ML-r2SCAN+rVV10 with HSE06 band edges gives the 1L HfSe2/Cu(100) interface (remark: this method failed a lab check) an n-type SBH of 0.20 eV. ML-DFT (r2SCAN) gives CaCr3Ni4Pt6 (Imma) a heat of formation of -0.35 eV atom⁻¹. ML-r2SCAN+U gives AgCuVO4 (Pnma) a conduction-band effective mass of 10.8 mₑ. ML-DFT (r2SCAN) predicts that AgCuZnSnTe4(112) surface (#82) has a surface energy σ of 0.35 J/m². ML-DFT-PBEsol gives Zr3Be2C2N8 (#62) a shear modulus μ of 63 GPa. ML-r2SCAN+rVV10 gives a NiTe2(0001)/CdZnTe2(112) [zincblende (110)] junction (remark: this method failed a lab check) a work of separation of 0.27 J/m². ML-DFT (r2SCAN) predicts that the (11-20) surface of Ag24TeS7F8 (R3) has a surface energy σ of 0.33 J/m². ML-DD-RSH-CAM gives a substitutional O impurity at the N site in titanium nitride bromide (TiNBr) (#59) (remark: further charges may be stable) a (+/0) CTL above the VBM of 1.33 eV. ML-DFT (r2SCAN) predicts that Bi2PtO5 (#8) has an effective mass (holes) of 1.75 mₑ. ML-DFT (r2SCAN) predicts that HfTi8PbSi2C6 (#156) has an estimated Eg of 0.00 eV. ML-r2SCAN with HSE06 band edges predicts that a PdSi contact to diamond(001) (remark: this method failed a lab check) has an n-type SBH of 4.59 eV. ML-hybrid DFT (HSE06) predicts that an In-on-F antisite defect in AgIn2F7 (#166) (remark: further charges may be stable) has a (0/-) CTL above the VBM of 2.66 eV. ML-DFT (r2SCAN) predicts that TlMg2AlS4 (#82) has an isotope-pure κph at T = 300 K, averaged over directions (BTE, r2SCAN) of 1.45 W/m·K. ML-HSE06 on a learned potential's paths gives Y_{i} diffusion in YRu2O6 (#7) (ion charge: 2, path: the easiest) an E_mig of 1.95 eV. ML-r2SCAN+rVV10 with HSE06 band edges gives NaTaO3(001) covered by Cu3Au(111) an n-type SBH of 0.30 eV. ML-DFT (r2SCAN) gives a neutral Co vacancy in Sc2Co12P7 (P-6) (Co-rich) a formation enthalpy of 0.83 eV.